Estimated by a model fitted to DFT

surrogate r2SCAN+rVV10 predicts that Mg(0001) on Li3PO4(010) (lithiophosphate structure) (remark: this method failed a lab check: a work of adhesion's change between two substrates) has a reversible work per unit area to separate the interface into two free surfaces of 0.4 J/m^2.
surrogate r2SCAN+rVV10 gives Ti3AlN(111) deposited on NiPS3(001) (remark: this method failed a lab check: work of separation) a work per unit area to separate the interface into two free surfaces of 2.6 J/m^2.
surrogate r2SCAN+rVV10 gives Ir3Si(110) deposited on Co2MnSi(110) a work per unit area to separate the interface into two free surfaces of 4.7 J/m^2.
surrogate r2SCAN+rVV10 gives CuAl2(110) deposited on Sc2C(01-11) a work per unit area to separate the interface into two free surfaces of 2.2 J/m^2.
surrogate r2SCAN+rVV10 gives P212121 BaSiO3(001) on Pmc21 InGaN2(010) [wurtzite (10-10)] a work per unit area to separate the interface into two free surfaces of 1.5 J/m^2.
surrogate r2SCAN+rVV10 predicts that AcH2(111) deposited on Zr3GeO8(001) (remark: this method failed a lab check: work of separation) has a work per unit area to separate the interface into two free surfaces of 1.9 J/m^2.
surrogate r2SCAN+rVV10 gives BaTe(100) deposited on CuBS2(101) a work per unit area to separate the interface into two free surfaces of 0.9 J/m^2.
surrogate r2SCAN+rVV10 predicts that Ta2N(10-10) deposited on cubic ZrO2(110) (remark: this method failed a lab check: work of separation) has a work per unit area to separate the interface into two free surfaces of 2.5 J/m^2.
surrogate r2SCAN+rVV10 predicts that LaCu2(10-11) deposited on WSe2(0001) (remark: this method failed a lab check: work of separation) has a work per unit area to separate the interface into two free surfaces of 0.9 J/m^2.
surrogate r2SCAN+rVV10 gives IrO2(101) deposited on rhombohedral GeTe(11-20) (remark: this method failed a lab check: work of separation) a work per unit area to separate the interface into two free surfaces of 1.7 J/m^2.
surrogate r2SCAN+rVV10 gives Ba2ZnAs2(110) deposited on CuAlSe2(101) a work per unit area to separate the interface into two free surfaces of 0.9 J/m^2.
surrogate r2SCAN+rVV10 gives cubic HfO2(111) deposited on SnSe(100) (Pnma) a work per unit area to separate the interface into two free surfaces of 0.4 J/m^2.